All results below come from a machine-learned surrogate that estimates what the named method would give; none is a calculation or measurement. Some random noise has been added.

With exchange and correlation described by ML-HSE06, the total association energy (energy released when the vacancy and all dopants come together, all species neutral) for a monovacancy with one C and two S substituted in its first shell in α-Ge is 4.72 eV.
Based on ML-HSE06, the binding energy Eb for neutral pair from neutral constituents (energy released on pairing) for a vacancy of O next to Sb on Zn's site in InGaZnO4 (P2/m, an ordered alloy) is estimated at 1.2 eV.
[ML-r2SCAN] The dopant segregation energy for an interface between CaSi and Ge(110) containing Cr at an interstitial site (remark: an idealized interface) is -0.68 eV.
Turning to a defect pair of interstitial fluorine and interstitial sulfur in CuAu-type In0.5Ga0.5As (modeled as an ordered alloy), the ML-HSE06 pair binding energy (energy released on pairing) for neutral defects amounts to 1.02 eV.
Within the ML-HSE06 approximation, the binding energy Eb (neutral defects, positive if bound) for interstitial N next to interstitial Nb in zinc-blende ZnSe (F-43m) takes the value about 4.97 eV.
In this work, the work of separation after relaxation for the Pb(111)/B-terminated TaB2(0001) (aluminium diboride structure) interface after the addition of F impurities at 8.1e14 cm⁻² (remark: this method has passed no lab check, and failed one on pairs that react) at the ML-r2SCAN+rVV10 level is 0.9 J m⁻².
Checked the ML-HSE06 E_bind (energy cost of separating the pair) for neutral pair from neutral constituents for Au on Si's site next to La on Ge's site in zinc-blende SiGe (F-43m, an ordered alloy) and got 1.92 eV.
The predicted binding energy (positive if they attract) (between neutral defects) for a missing Ge atom next to the Fe interstitial in zinc-blende Si0.5Ge0.5 (long-range-ordered alloy), using ML-HSE06, is 3.5 eV.
Within the ML-r2SCAN approximation, the best-site segregation energy for RuO2 on Si(110) with interstitial F at the interface (remark: an idealized interface) takes the value -1.8 eV.
With the ML-HSE06 functional, the binding energy (positive if they attract) (between neutral defects) for the Liᵢ–Nᵢ complex in InGaZnO₄ (P2/m, ordered alloy) works out to 2.3 eV.
Next is a pair made of a Sr-on-Al substitution and a S-on-O substitution in alpha-Al2O3, where ML-HSE06 puts the binding energy of the complex for neutral pair from neutral constituents (positive means attraction) at 0.7 eV.
